Estimated by a model fitted to DFT

FePt(101) grown on CuAlTe2(110)
functional: ML-r²SCAN+rVV10
remark: this method failed a lab check: work of separation
work of separation: 1.54 J/m²